Machine-learning estimates, not calculations

According to ML-estimated r²SCAN+rVV10, a film of Al3Sc(111) on antifluorite-type Na2O(111) (remark: this method failed a lab check: a work of adhesion's change between two substrates) has a W_sep of 0.45 J/m².
According to ML-estimated r²SCAN+rVV10, Zr(10-10) (P6_3/mmc) on Ti5Si4(001) (P4_12_12) has a W_sep of 3.75 J/m².
At the ML-estimated r²SCAN+rVV10 level, TaAs2(10-1) (C2/m) on BeS(111)B (F-43m) (remark: this method failed a lab check: work of separation) shows a W_sep of 0.64 J/m².
At the ML-estimated r²SCAN+rVV10 level, ZnCl2(010) (Pna2_1) on BaO(100) (Fm-3m) shows a W_sep of 0.8 J/m².